Machine-learning estimates, not calculations

| Formula | Functional | Remark | Work of separation [J/m²] |
|---|---|---|---|
| hexagonal Hf(10-11) with a hexagonal Re(0001) overlayer | ML-estimated r2SCAN+rVV10 | - | 5 |
| tetragonal InBi(102) with a hexagonal Hf(10-10) overlayer | ML-estimated r2SCAN+rVV10 | - | 2.3 |
| Imm2 Cu2SnTe3(010) on F-43m InAs(110) | ML-estimated r2SCAN+rVV10 | this method failed a lab check: work of separation | 1 |
| monoclinic NbSe₃(10-1) with a L21 Co₂MnAl(111) overlayer | ML-estimated r2SCAN+rVV10 | - | 2.1 |
| tetragonal CdSnP₂(101) with a cubic CdSe(110) overlayer | ML-estimated r2SCAN+rVV10 | - | 0.8 |
| hexagonal SrAg₅(0001) with a cubic LaPb₃(100) overlayer | ML-estimated r2SCAN+rVV10 | - | 1.5 |
| B2 TiTc(100) with a tetragonal Ta₃B₂(110) overlayer | ML-estimated r2SCAN+rVV10 | - | 5.6 |
| I4/mmm Pa(110) on Pnma LaAsTe(001) | ML-estimated r2SCAN+rVV10 | this method failed a lab check: work of separation | 1.9 |
| rhombohedral Cs₂O(0001) with a β-W(100) overlayer | ML-estimated r2SCAN+rVV10 | this method failed a lab check: work of separation | 0.6 |
| α-ThSiO₄(100) with a trigonal Hf₂N₂S(0001) overlayer | ML-estimated r2SCAN+rVV10 | - | 1.6 |
| trigonal Sm₂O₂S(0001) with a trigonal CaMg₂As₂(0001) overlayer | ML-estimated r2SCAN+rVV10 | - | 0.9 |
| Ni(111) on NiSi(210) (MnP structure) | ML-estimated r2SCAN+rVV10 | this method has passed no lab check, and failed one on pairs that react | 3.8 |
| trigonal Sc₂C(0001) with an orthorhombic LaRh(010) overlayer | ML-estimated r2SCAN+rVV10 | - | 2 |
| L12 HfIr₃(110) with a cubic ScAl₃(111) overlayer | ML-estimated r2SCAN+rVV10 | - | 5 |
| Pm-3m PaIr3(111) on Pa-3 MgTe2(100) | ML-estimated r2SCAN+rVV10 | this method failed a lab check: work of separation | 2.1 |
| R-3c Ti2O3(11-20) on I4/mmm In(001) | ML-estimated r2SCAN+rVV10 | - | 0.9 |